Approximate values from a learned model for real and hypothetical materials (not calculations)

- intermetallic CrMn₂Pt [#123]: ML-r²SCAN shear modulus G 77 GPa
- BaO-terminated BaTiO₃(001)/Pt₃Sn(111) interface: ML-r2SCAN+rVV10 with HSE06 band edges n-type Schottky barrier 1.93 eV
- YF₃(111)/Bi(0001) interface: ML-r2SCAN+rVV10 with HSE06 band edges n-type Schottky barrier 4.25 eV
- junction between KNbO₃ and PbSnO₃, coherently strained to (001)-oriented SrHfO₃: an ML model of a dielectric-dependent hybrid + SOC (remark: this method failed a lab check) conduction band step from KNbO₃ to PbSnO₃ 0.54 eV
- intermetallic FeAlPd(100) surface [#107]: an ML model of the study of adsorption in HSE06+D4 (starting from r2SCAN's structures) HSE06-D4 Ead of Cl -1.83 eV
- Ir(111) on ZrO2-ended BaZrO3(001) (cubic perovskite structure): ML-r2SCAN+rVV10 (remark: this method failed a lab check) work of separation 1.38 J/m2
- SnS monolayer/TiS₂ interface: ML-r2SCAN+rVV10 with HSE06 band edges (remark: this method failed a lab check) n-type Schottky barrier 1.89 eV
- TiPt8 on InGaP2(001): ML-r2SCAN with HSE06 band edges (remark: this method failed a lab check) n-type Schottky barrier 0.85 eV
- In solute in Ti at 450 K: ML-r²SCAN Gibbs energy of GB segregation -0.24 eV
- Sr₇F₁₂Br₂ [#174]: ML-r²SCAN K0 61 GPa
- intermetallic CuAgAu₂(101) surface [#123]: ML-r²SCAN specific surface energy 1.09 J/m2
- ScPd4B4 [P42/nmc], neutral Sc vacancy, Sc-rich: ML-r²SCAN energy of formation 3.43 eV
- Sr4Sn4O11 [P1], interstitial Na: an ML model of the study of a defect (r2SCAN, against HSE06's band edges) (remark: further charges may be stable) defect formation energy (DFE) with EF at the center of the band gap, under defect-favoring growth conditions 2.70 eV
- Na2NiHf(VO4)2(SO4) [Cc], (20-1) surface: ML-r²SCAN specific surface energy 0.62 J/m2
- dysprosium oxysulfate [#15]: ML-r²SCAN (remark: without LO-TO splitting) highest-frequency Γ mode without LO–TO splitting 1196 cm⁻¹
- barium scandium iron oxide BaScFe₂O₆ [#123], one barium and one scandium atom with their lattice sites swapped, charge: 0: ML-r2SCAN+U site-exchange energy for two neighboring atoms 2.64 eV
- gallium(III) sulfide [#141], neutral sulfur-site vacancy (V_S), under sulfur-rich conditions: ML-r²SCAN energy of formation 2.13 eV
- Sb₆O₇(SO₄)₂(110) surface [#37]: ML-r2SCAN+rVV10 specific surface energy 0.44 J/m2
- SrTiGe₂O₇ [#14]: ML-r²SCAN K0 102 GPa
- monolayer HfSe2 on Zr(10-10): ML-r2SCAN+rVV10 unrelaxed work of separation W_sep 2.16 J/m2
- CuNi₂Te₁₂Pt₂N [#162]: ML-r²SCAN shear modulus G 23.8 GPa
- cubic Ac(100)/cubic AlP(100) junction: ML-r2SCAN+rVV10 (remark: this method failed a lab check) work of separation 2.39 J/m2
- Sc₂SbS₅(131) surface [#12], from the bulk band edges: ML-r²SCAN ionization potential 5.80 eV
- BaEu2PtO5 [P-4b2]: ML-r²SCAN shear modulus G 56 GPa
- Bi6TeO12 [R-3], (0001) surface, from the bulk band edges: ML-r²SCAN ionization potential 5.99 eV
- In₂AsN [#160], neutral arsenic-site vacancy (V_As), under arsenic-rich conditions: ML-r2SCAN+rVV10 energy of formation 1.27 eV
- intermetallic Y₅Mg₄Pt₂ [#55]: ML-r²SCAN predicted energy band gap 0.00 eV
- cesium copper fluoride CsCu₂F₇ [#15]: ML-r²SCAN K0 28.6 GPa
- rhombohedral RbLuS₂(101̄4)/hexagonal InGaO₃(0001) heterointerface: ML-r2SCAN+rVV10 with HSE06 band edges valence band step from InGaO₃ to RbLuS₂ 2.35 eV
- La3Ag9Al2 [Immm]: ML-r²SCAN predicted energy band gap 0.00 eV
- strontium palladium fluoride Sr₂Pd₃F₁₄ [#132], at a temperature of 300 K: ML-r²SCAN isotopically pure lattice thermal conductivity 1.15 W m-1 K-1
- Cr9Cu2Te3O34 [P-1]: ML-r2SCAN+U E_form -1.49 eV/atom